Properties predicted by machine learning for known or invented materials (not simulated directly)

When Ba0.5Sr0.5TiO3/CaSnO3 on Ca0.5Pb0.5SnO3(001) is calculated with an ML model of a dielectric-dependent hybrid + SOC (remark: this method failed a lab check), the CBM of the second layer relative to the first layer is 0.45 eV.
When La0.5Y0.5Al0.5In0.5O3/PbTiO3 on NdGaO3(001) is calculated with an ML model of a dielectric-dependent hybrid + SOC (remark: this method failed a lab check), the CBM of the second layer relative to the first layer is -2.73 eV.
When KTaO$_{3}$/AgNbO$_{3}$, pseudomorphic on NdGaO$_{3}$(001) is calculated with an ML model of a dielectric-dependent hybrid + SOC (remark: this method failed a lab check), the CBM of the second layer relative to the first layer is -0.61 eV.
We ran an ML model of a dielectric-dependent hybrid + SOC on SrZr0.5Ti0.5O3/Sr0.5Pb0.5Sn0.75Ge0.25O3 on KTa0.5Sb0.5O3(001) (remark: this method failed a lab check) and found that its CBM of the second layer relative to the first layer is -1.00 eV.
When NaTa0.5Sb0.5O3/K0.5Ag0.5Ta0.25Sb0.75O3 on PbTiO3(001) is calculated with an ML model of a dielectric-dependent hybrid + SOC (remark: this method failed a lab check), the CBM of the second layer relative to the first layer is -1.82 eV.
When SrSnO$_{3}$/Ba$_{0.5}$Sr$_{0.5}$HfO$_{3}$, pseudomorphic on SrHf$_{0.75}$Ti$_{0.25}$O$_{3}$(001) is calculated with an ML model of a dielectric-dependent hybrid + SOC (remark: this method failed a lab check), the CBM of the second layer relative to the first layer is 1.92 eV.
We ran an ML model of a dielectric-dependent hybrid + SOC on K0.5Na0.5NbO3/Sr0.5Ca0.5HfO3 on LaScO3(001) (remark: this method failed a lab check) and found that its CBM of the second layer relative to the first layer is 3.00 eV.
We ran an ML model of a dielectric-dependent hybrid + SOC on β-Al0.5In0.25Ga1.25O3/β-AlIn0.25Ga0.75O3 on β-Al0.5Ga1.5O3(001) (remark: this method failed a lab check) and found that its CBM of the second layer relative to the first layer is 0.35 eV.
When SrZr$_{0.25}$Sn$_{0.75}$O$_{3}$/KTa$_{0.5}$Nb$_{0.5}$O$_{3}$, pseudomorphic on SrTiO$_{3}$(001) is calculated with an ML model of a dielectric-dependent hybrid + SOC (remark: this method failed a lab check), the CBM of the second layer relative to the first layer is -1.98 eV.
We ran an ML model of a dielectric-dependent hybrid + SOC on La$_{0.5}$Bi$_{0.5}$InO$_{3}$/SrZrO$_{3}$, pseudomorphic on SrTiO$_{3}$(001) (remark: this method failed a lab check) and found that its CBM of the second layer relative to the first layer is 0.67 eV.
When β-Ga$_{2}$O$_{3}$/β-Al$_{0.75}$In$_{0.5}$Ga$_{0.75}$O$_{3}$, pseudomorphic on β-Ga$_{2}$O$_{3}$(−201) is calculated with an ML model of a dielectric-dependent hybrid + SOC (remark: this method failed a lab check), the CBM of the second layer relative to the first layer is 0.22 eV.
We ran an ML model of a dielectric-dependent hybrid + SOC on β-Ga$_{2}$O$_{3}$/β-Al$_{1.5}$In$_{0.5}$O$_{3}$, pseudomorphic on β-AlIn$_{0.25}$Ga$_{0.75}$O$_{3}$(010) (remark: this method failed a lab check) and found that its CBM of the second layer relative to the first layer is 0.81 eV.
When PbSnO$_{3}$/La$_{0.5}$Bi$_{0.5}$ScO$_{3}$, pseudomorphic on PbHf$_{0.25}$Ti$_{0.75}$O$_{3}$(001) is calculated with an ML model of a dielectric-dependent hybrid + SOC (remark: this method failed a lab check), the CBM of the second layer relative to the first layer is 0.92 eV.
We ran an ML model of a dielectric-dependent hybrid + SOC on SrZrO3/SrGeO3 on BaSnO3(001) (remark: this method failed a lab check) and found that its CBM of the second layer relative to the first layer is -3.21 eV.
We ran an ML model of a dielectric-dependent hybrid + SOC on LaGaO$_{3}$/CaZr$_{0.75}$Ti$_{0.25}$O$_{3}$, pseudomorphic on NaNbO$_{3}$(001) (remark: this method failed a lab check) and found that its CBM of the second layer relative to the first layer is -0.95 eV.
When K$_{0.5}$Ag$_{0.5}$Ta$_{0.5}$Nb$_{0.5}$O$_{3}$/NaTaO$_{3}$, pseudomorphic on KTaO$_{3}$(001) is calculated with an ML model of a dielectric-dependent hybrid + SOC (remark: this method failed a lab check), the CBM of the second layer relative to the first layer is 0.61 eV.
When SrHf0.75Ti0.25O3/PbHf0.75Ti0.25O3 on LaScO3(001) is calculated with an ML model of a dielectric-dependent hybrid + SOC (remark: this method failed a lab check), the CBM of the second layer relative to the first layer is -0.51 eV.
We ran an ML model of a dielectric-dependent hybrid + SOC on KTa$_{0.5}$Nb$_{0.5}$O$_{3}$/KTa$_{0.75}$Nb$_{0.25}$O$_{3}$, pseudomorphic on LaInO$_{3}$(001) (remark: this method failed a lab check) and found that its CBM of the second layer relative to the first layer is 0.11 eV.
We ran an ML model of a dielectric-dependent hybrid + SOC on NaSbO3/SrHfO3 on SrTiO3(001) (remark: this method failed a lab check) and found that its CBM of the second layer relative to the first layer is 3.48 eV.
When NaTa$_{0.25}$Nb$_{0.75}$O$_{3}$/SrHf$_{0.25}$Sn$_{0.75}$O$_{3}$, pseudomorphic on SrTiO$_{3}$(001) is calculated with an ML model of a dielectric-dependent hybrid + SOC (remark: this method failed a lab check), the CBM of the second layer relative to the first layer is 1.65 eV.
When PbTi0.75Zr0.25O3/KNbO3, pseudomorphic on BiAl0.25Sc0.75O3(001) is calculated with an ML model of a dielectric-dependent hybrid + SOC (remark: this method failed a lab check), the CBM of the second layer relative to the first layer is -0.47 eV.
When NaTaO$_{3}$/KTaO$_{3}$, pseudomorphic on LSAT(001) is calculated with an ML model of a dielectric-dependent hybrid + SOC (remark: this method failed a lab check), the CBM of the second layer relative to the first layer is -0.51 eV.
When NaSb0.25Nb0.75O3/BiSc0.75Al0.25O3, pseudomorphic on NaSbO3(001) is calculated with an ML model of a dielectric-dependent hybrid + SOC (remark: this method failed a lab check), the CBM of the second layer relative to the first layer is 0.75 eV.
When AgTaO$_{3}$/BaHf$_{0.75}$Sn$_{0.25}$O$_{3}$, pseudomorphic on SrSnO$_{3}$(001) is calculated with an ML model of a dielectric-dependent hybrid + SOC (remark: this method failed a lab check), the CBM of the second layer relative to the first layer is 2.14 eV.